# ML estimates

ML-r²SCAN+rVV10 run on Hg2I3Cl (space group Pmm2) finished: average electron effective mass = 0.244 mₑ
ML-r²SCAN+rVV10 run on LaH9C16O6 (space group P-1, no. 2) finished: average electron effective mass = 7.3 mₑ
ML-r²SCAN run on Ca6PN2F3 (space group Fd-3m, no. 227) finished: average electron effective mass = 0.49 mₑ
ML-r²SCAN run on lithium yttrium orthoborate (space group P2_1/c, no. 14) finished: average electron effective mass = 0.72 mₑ
ML-r²SCAN run on KInPd2F8 (space group I422, no. 97) finished: average electron effective mass = 3.3 mₑ
ML-r²SCAN+rVV10 run on CsSnPS4 (space group Pnma) finished: average electron effective mass = 0.87 mₑ
ML-r²SCAN+rVV10 run on C8H12Br2O2 (space group P21/c) finished: average electron effective mass = 4.7 mₑ
ML-r²SCAN+rVV10 run on HfGeS3 (space group Pnma, no. 62) finished: average electron effective mass = 0.70 mₑ
ML-r²SCAN+U+rVV10 run on Cs6W3I4Br6Cl8 (space group I4/mmm, no. 139) finished: average electron effective mass = 5.4 mₑ
ML-r²SCAN run on Li(AsF6)F (space group Imma) finished: average electron effective mass = 9.2 mₑ
ML-r²SCAN+rVV10 run on Cs2LiAg3Cl6 (space group Fd-3m, no. 227) finished: average electron effective mass = 0.40 mₑ
ML-r²SCAN run on NaScTl4S8 (space group R3m, no. 160) finished: average electron effective mass = 0.179 mₑ
ML-r²SCAN run on CuIn7Nb8F48 (space group R-3, no. 148) finished: average electron effective mass = 28 mₑ
ML-r²SCAN run on Ta3Ti3AlIn2S12O6 (space group I4_1/a, no. 88) finished: average electron effective mass = 1.88 mₑ
ML-HSE06 with spin-orbit coupling where it matters, over all directions run on Mg3NiO4 (space group Cmmm, no. 65) finished: average electron effective mass = 4.1 mₑ
ML-r²SCAN+U+rVV10 run on Mg2MnBr6 (space group P-31m) finished: average electron effective mass = 3.7 mₑ
ML-r²SCAN+rVV10 run on C30H30FNSe6S (space group P1, no. 1) finished: average electron effective mass = 5.6 mₑ
ML-r²SCAN+rVV10 run on Tl2HfO3 (space group Cmcm, no. 63) finished: average electron effective mass = 0.44 mₑ
ML-r²SCAN+rVV10 run on C10H15N9Zn (space group P-1, no. 2) finished: average electron effective mass = 7.3 mₑ
ML-r²SCAN run on GePN3 (space group Cc) finished: average electron effective mass = 0.55 mₑ
ML-r²SCAN+rVV10 run on Sr8Bi4H2Se (space group I4/mmm, no. 139) finished: average electron effective mass = 0.53 mₑ
ML-r²SCAN+rVV10 run on Li2PbSiTe4 (space group Pma2, no. 28) finished: average electron effective mass = 0.42 mₑ
ML-r²SCAN+U run on PbV2SnO8 (space group Cmmm, no. 65) finished: average electron effective mass = 1.61 mₑ
ML-r²SCAN run on ZnAl3ZrN5 (space group P6_3mc, no. 186) finished: average electron effective mass = 0.94 mₑ
ML-r²SCAN+U run on Ba2Cu5O8(PO4)4 (space group Cm, no. 8) finished: average electron effective mass = 5.8 mₑ
ML-HSE06 with spin-orbit coupling where it matters, over all directions run on Zn2TaN3 (space group Cmc2_1, no. 36) finished: average electron effective mass = 0.68 mₑ
ML-r²SCAN run on RbZnAlF6 (space group P2_1/m, no. 11) finished: average electron effective mass = 0.57 mₑ
ML-r²SCAN run on NaZnB3O6 (space group C2/c, no. 15) finished: average electron effective mass = 0.59 mₑ
ML-r²SCAN run on Rb3SeF7 (space group P4/mbm) finished: average electron effective mass = 4.4 mₑ
ML-r²SCAN+U run on Cu2PbF6 (space group C2/m, no. 12) finished: average electron effective mass = 13.2 mₑ
ML-r²SCAN run on calcium titanate (space group P6_322, no. 182) finished: average electron effective mass = 3.3 mₑ
ML-r²SCAN run on Li2SrPbO4 (space group I-42m, no. 121) finished: average electron effective mass = 0.47 mₑ